Estimates for ideal, clean interfaces

Crystal; Functional; Remark; Work of separation [J/m2]
fcc Al (100) with a hexagonal NbSi2 (10-10) overlayer; ML-r2SCAN+rVV10; -; 2.59
tetragonal HgCdTe2 (100) [zincblende (110)] with a cubic ZnSe2 (100) overlayer; ML-r2SCAN+rVV10; -; 0.41
Pm-3m NdZn(110) on P63/mmc PdTe(10-10); ML-r2SCAN+rVV10; -; 1.98
cubic ZnSe (110) with a hexagonal LiO (10-10) overlayer; ML-r2SCAN+rVV10; -; 0.28
Pm-3n Mo3Ga(110) on Ia-3 Sc2O3(110); ML-r2SCAN+rVV10; this method failed a lab check: work of separation; 2.02
orthorhombic BiF3 (010) with a tetragonal BPO4 (100) overlayer; ML-r2SCAN+rVV10; -; 0.93
Pnma PdSi(101) on P-3m1 La2O2S(0001); ML-r2SCAN+rVV10; this method failed a lab check: work of separation; 1.08
P-3m1 Ta2C(10-10) on Pm-3m LaPd3(110); ML-r2SCAN+rVV10; -; 4.29
monoclinic Ga4GeO8 (001) with a bcc Nb (100) overlayer; ML-r2SCAN+rVV10; this method failed a lab check: work of separation; 2.77
orthorhombic Sr2SnS4 (010) with a cubic YZn (110) overlayer; ML-r2SCAN+rVV10; this method failed a lab check: work of separation; 1.08
tetragonal Tb2O2Te (101) with a CsCl-type YbPd (110) overlayer; ML-r2SCAN+rVV10; this method failed a lab check: work of separation; 1.35
rhombohedral NaScO2 (0001) with a trigonal SrMg2N2 (0001) overlayer; ML-r2SCAN+rVV10; -; 0.55
Fm-3m Pt(100) on P4/nmm TaMoN(001); ML-r2SCAN+rVV10; -; 3.27
B2 TiRe (110) with a bcc Ta (110) overlayer; ML-r2SCAN+rVV10; -; 5.33
SnSe (010) (Cmcm) with a tetragonal HfO2 (100) overlayer; ML-r2SCAN+rVV10; -; 0.67
Fm-3m PrH2(111) on Cmcm ZrTe5(010); ML-r2SCAN+rVV10; -; 1.04
Cu3Au (111) deposited on CrB-type NbB (010); ML-r2SCAN+rVV10; this method has passed no lab check, and failed one on pairs that react; 3.55
cubic CoSi (100) with a cubic YIr2 (110) overlayer; ML-r2SCAN+rVV10; -; 4.27
cubic PtAl (100) with a fcc Pt (111) overlayer; ML-r2SCAN+rVV10; -; 3.76
fcc Ni (111) with a bcc K (111) overlayer; ML-r2SCAN+rVV10; -; 1.28
orthorhombic CuSbS2 (001) with an orthorhombic SrSn (001) overlayer; ML-r2SCAN+rVV10; this method failed a lab check: work of separation; 1.04
AlB2-type ThNi2 (10-11) with a cubic NiAl (110) overlayer; ML-r2SCAN+rVV10; -; 2.89
hexagonal CdS (10-10) with a cubic Ir (110) overlayer; ML-r2SCAN+rVV10; this method failed a lab check: work of separation; 1.94
I41/amd Mo2N(001) on Fm-3m KCl(100); ML-r2SCAN+rVV10; this method failed a lab check: work of separation; 0.62
Im-3m W(110) on P63/mmc TaS2(0001); ML-r2SCAN+rVV10; -; 2.22
cubic Ca3BiN (110) with a tetragonal CdSnP2 (110) overlayer; ML-r2SCAN+rVV10; -; 1.16
tetragonal SrS2 (112) with a tetragonal AgLaOS (001) overlayer; ML-r2SCAN+rVV10; -; 1.06
P63/mmc Mg(10-11) on C2/c Cu6Sn5(100); ML-r2SCAN+rVV10; -; 1.67
C2/c Cu6Sn5(110) on P63/mmc Hf(0001); ML-r2SCAN+rVV10; -; 3.23
monoclinic TaAs2 (20-1) with a fluorite-type NiSi2 (111) overlayer; ML-r2SCAN+rVV10; -; 1.75
Immm RbO(011) on R-3m Sr2NBr(10-11); ML-r2SCAN+rVV10; -; 0.29
hexagonal Tc (10-10) with a β′-TaRu (110) overlayer; ML-r2SCAN+rVV10; -; 5.21